These calculated values have been blurred a little, so none is exact.

This section concerns a Hg₀.₆₂₅Cd₀.₃₇₅S₀.₃₁₂₅Se₀.₆₈₇₅/ZnTe heterostructure (substrate: CdS₀.₇₅Te₀.₂₅(001)), whose hole barrier from the first layer into the second in approximate HSE06+SOC is -0.29 eV.
According to approximate dielectric-dependent hybrid+SOC, the hole barrier from the first layer into the second for a β-AlGaO₃/β-Ga₀.₅Al₁.₅O₃ heterostructure (substrate: β-Al₁.₅Ga₀.₅O₃(001)) (remark: this method failed a lab check: barrier for holes) equals about 0.19 eV.
For a Ga₀.₈₇₅Al₀.₁₂₅P/GaP₀.₄₃₇₅As₀.₅₆₂₅ heterostructure (substrate: Al₀.₁₂₅Ga₀.₈₇₅P(001)), the approximate HSE06+SOC hole barrier from the first layer into the second is -0.5 eV.
For the hole barrier from the first layer into the second of a β-Ga₁.₅Al₀.₅O₃/β-AlGaO₃ heterostructure (substrate: β-Al₀.₂₅Ga₁.₇₅O₃(010)) (remark: this method failed a lab check: barrier for holes), approximate dielectric-dependent hybrid+SOC yields about 0.1 eV.
Method: approximate HSE06+SOC; property: hole barrier from the first layer into the second; structure: a CdSe/Mg₀.₂₅Zn₀.₇₅Te heterostructure (substrate: ZnTe(001)); value: about -0.6 eV.
In the case of a ZnTe₀.₀₆₂₅Se₀.₉₃₇₅/Ge₀.₈₇₅Si₀.₁₂₅ heterostructure (substrate: GaAs(110)), the hole barrier from the first layer into the second from approximate HSE06+SOC is -1.44 eV.
Here the hole barrier from the first layer into the second for a CdS/MgTe₀.₂₅S₀.₇₅ heterostructure (substrate: InP(001)) is given by approximate HSE06+SOC as -0.30 eV.
The hole barrier from the first layer into the second that approximate dielectric-dependent hybrid+SOC assigns to a SrHfO₃/Ca₀.₅Sr₀.₅HfO₃ heterostructure (substrate: Sr₀.₅Ca₀.₅HfO₃(001)) is 0.2 eV.
With approximate HSE06+SOC, the hole barrier from the first layer into the second for a Hg₀.₅Zn₀.₂₅Mg₀.₂₅Se/Mg₀.₆₈₇₅Zn₀.₃₁₂₅Se heterostructure (substrate: InP(110)) is 0.70 eV.
For reference, the approximate HSE06+SOC hole barrier from the first layer into the second for InP/MgS0.625Se0.375 on InP(110) is 1.34 eV.
In the case of an In₀.₈₇₅Al₀.₁₂₅As₀.₈₁₂₅Sb₀.₁₈₇₅/Ga₀.₁₈₇₅In₀.₈₁₂₅As heterostructure (substrate: GaSb(001)), the hole barrier from the first layer into the second from approximate HSE06+SOC is 0.28 eV.
Using approximate dielectric-dependent hybrid+SOC, we find that the hole barrier from the first layer into the second for β-Al0.75Ga1.25O3/β-Ga2O3 on β-Al0.5Ga1.5O3(001) (remark: this method failed a lab check: barrier for holes) is about -0.01 eV.
Estimated hole barrier from the first layer into the second for InAs0.625Sb0.375/InAs on GaSb(001) (remark: a layer has next to no gap) (approximate HSE06+SOC): about 0.4 eV.
The approximate HSE06+SOC hole barrier from the first layer into the second for an In₀.₈₇₅Ga₀.₁₂₅As₀.₁₈₇₅P₀.₈₁₂₅/InP heterostructure (substrate: InP(001)) is 0.07 eV.
For the hole barrier from the first layer into the second for a BaTi₀.₇₅Hf₀.₂₅O₃/PbTi₀.₇₅Hf₀.₂₅O₃ heterostructure (substrate: PbHf₀.₂₅Ti₀.₇₅O₃(001)), the approximate dielectric-dependent hybrid+SOC value is -0.9 eV.
If you need the hole barrier from the first layer into the second for an AlP/GaP₀.₇₅As₀.₂₅ heterostructure (substrate: GaP(001)), approximate HSE06+SOC gives -0.9 eV.
Within approximate HSE06+SOC, the hole barrier from the first layer into the second for a GaP₀.₅As₀.₅/AlAs heterostructure (substrate: GaAs(001)) comes to about 0.4 eV.
The approximate HSE06+SOC functional places the hole barrier from the first layer into the second for an In₀.₄₃₇₅Al₀.₅₆₂₅P₀.₅Sb₀.₅/Al₀.₄₃₇₅In₀.₅₆₂₅As heterostructure (substrate: InP(001)) at about 0.23 eV.
